Surrogate-model predictions

ML-predicted HSE06 run on zinc-blende GaAs, C occupying one Ga site and one Te atom in place of a host As atom side by side (remark: shallow levels aren't counted) finished: +2/0 level below the conduction band minimum = 0.71 eV
estimated HSE06 run on rhombohedral perovskite LaAlO3, In_Al-Mo_Al complex finished: binding energy (positive if they attract) (between neutral defects) = 0.06 eV
estimated r2SCAN run on Al2O3 [C2/m], mobile interstitial F carrying total charge +1, θ-phase finished: energy barrier for diffusion (excluding formation) = 1.38 eV
ML-estimated HSE06 run on HfSiO4 [I41/amd], Na interstitial as a nearest neighbour of the Al_Si substitutional defect (remark: shallow levels aren't counted) finished: energy of the 0/-2 transition above the valence band top = 6.65 eV
ML-predicted HSE06 run on monoclinic HfO2, nearest-neighbor pair of a Se atom occupying an O site and an In atom occupying a Hf site (remark: shallow levels aren't counted) finished: transition level above valence band (+1/-1) = 2.07 eV
ML-predicted r2SCAN run on quartz-type GeO2, interstitial B atoms in charge state +1 finished: hopping barrier for long-range diffusion = 1.69 eV
surrogate HSE06 run on α-quartz SiO2 [P3221], Zn_Si-Zr_Si complex (remark: shallow levels aren't counted) finished: thermodynamic +1/0 level above the valence band = 0.12 eV
ML-estimated r2SCAN run on ZnSe [F-43m], Cr migration by the interstitial mechanism, zinc-blende, charge +2 finished: migration barrier = 0.74 eV